At the ML-r2SCAN+rVV10 level, CeAuGa3(112) (I4mm, no. 107) shows an E_vac − E_F of 4.1 eV.
At the ML-r2SCAN+rVV10 level, melt-quenched amorphous La–K–Si–B–O (18.9 at.% La, 8.8 at.% K, 7.6 at.% Si, 6.7 at.% B and 58 at.% O) (remark: a learned potential made the glass) shows a Young's modulus of 58 GPa.
According to ML-r²SCAN, a neutral missing Ca atom in CaLaPd4Al2 (P-6m2, no. 187) (Ca-rich regime) has a formation energy of 3.0 eV.
According to ML-r²SCAN, TiPtGa2 (C2) has a shear modulus of 62 GPa.
According to an ML model of the study of a defect (r2SCAN+rVV10, against HSE06's band edges, with one trapped carrier's self-interaction removed), C replacing P in Ba3TaP3O (Pnma, no. 62) (remark: further charges may be stable) has a defect formation energy for a midgap Fermi level, minimized over the allowed atomic chemical potentials of 2.4 eV.
According to ML-HSE06 + SOC, a ZnS0.0625Se0.8125Te0.125/Ga0.625In0.375P heterostructure, coherently strained to (001)-oriented GaAs (remark: this method failed a lab check) has a VBO (ZnS0.0625Se0.8125Te0.125 − In0.375Ga0.625P) of -0.2 eV.
According to ML-r2SCAN+U, the (001) surface of LaCo3O6 (I4/mcm) (from the bulk band edges) has a valence band maximum below the vacuum level of 3.1 eV.
According to ML-r2SCAN+rVV10, amorphous Si67Al21Sr12 oxide (remark: a learned potential made the glass) has a per-atom formation energy of -3.1 eV atom⁻¹.
According to ML-r²SCAN, Mg2Nb5Rh5Zn3Ga2 (Imm2) has an E_f of -0.4 eV atom⁻¹.
According to ML-r2SCAN+rVV10 with HSE06 band edges, WS2(0001) [P63/mmc] on a HfO2(111) [Fm-3m] substrate, lattice match 2 has a VBO (WS2 − HfO2) of 2.5 eV.
According to ML-HSE, CrZr3S8 (R-3m, no. 166) has a predicted band gap E_g of 0.0 eV.
According to ML-r²SCAN, Hf4GaBTe (I4/mmm, no. 139) has an E_f of -0.6 eV atom⁻¹.
At the ML-r²SCAN level, Y2ScSiTa (Cmcm) shows a predicted band gap E_g of 0.0 eV.
At the ML-r2SCAN+rVV10 level, monolayer α-In2Se3 (octahedral In down) on NbSe2 shows an unrelaxed interfacial cleavage energy of 0.2 J/m².
At the ML-r2SCAN with HSE06 band edges level, Hf2Si on 4H-SiC(000-1) (remark: this method failed a lab check) shows a Schottky barrier Φ_n of 1.0 eV.
At the ML-r2SCAN+rVV10 with HSE06 band edges level, CaO(100) [Fm-3m] on a CdS(110) [F-43m] substrate shows a VBO (CaO − CdS) of -0.4 eV.
At the ML-r2SCAN+rVV10 level, C26H14Br2F2Te4 (P-1, no. 2) shows a hole effective mass of 2.4 m_e.
At the ML-r2SCAN+rVV10 level, TaZnSe4N11 (I41/amd, no. 141) shows an E_f of 0.2 eV atom⁻¹.
According to ML-HSE06 on a learned potential's paths, Cu migration by the vacancy mechanism in Cd4Cu10Sn5HgS20 (P-42m) (charge: 1, path: the easiest) has a migration energy of 1.1 eV.
At the ML-r2SCAN+rVV10 with HSE06 band edges level, monolayer SnSe2 on NbS2 (remark: this method failed a lab check) shows a Schottky barrier Φ_n of 1.0 eV.
According to ML-GGA-PBEsol, Ti2NbSb (P4/mmm) has an intrinsic resistivity at 300 K of 27 μΩ cm.
At the ML-r²SCAN level, MgCu8Sn3 (P3m1, no. 156) shows a plasma energy ħω_p of 5.0 eV.
At the ML-r²SCAN level, NaCrGeSe3 (Cmcm, no. 63) shows an electron band mass of 1.0 m_e.
At the ML-r2SCAN with HSE06 band edges level, the PtIn2–GaN(0001) interface (remark: this method failed a lab check) shows a Schottky barrier Φ_n of 0.9 eV.